Surrogate-model predictions for materials that may not exist (not first-principles results):

When BaSr2AlP3 [Cmce] is calculated with ML-r2SCAN + spin-orbit coupling, the linear-in-k valence-band spin-splitting parameter is 0.0000 eV Å.